Surrogate-model predictions

The Mo_Hf-W_Hf pair in monoclinic HfO2 was studied in surrogate HSE06, where its charge-conserving binding energy for Mo_Hf(-1) + W_Hf(0) → Mo_Hf–W_Hf(-1) equals 0.11 eV. Within ML-predicted r2SCAN, interstitially diffusing Sr in charge state +2 in 3C-SiC is found to have a migration enthalpy of 2.19 eV. Within estimated HSE06, Al on Si's site next to Sc on Si's site in α-quartz SiO2 (remark: shallow levels aren't counted) is found to have a thermodynamic 0/-1 level above the valence band of 1.42 eV. Within ML-predicted HSE06, Mg on the Al site paired with a F atom at an interstitial site in α-Al2O3 is found to have a fixed-charge binding energy (q = -2) of -0.1 eV. A complex of S at an O site and a K atom at an interstitial site in monoclinic ZrO2 was studied in ML-predicted HSE06, where its binding energy of the complex formed via S_O(0) + K_i(+1) → S_O–K_i(+1) equals 0.19 eV.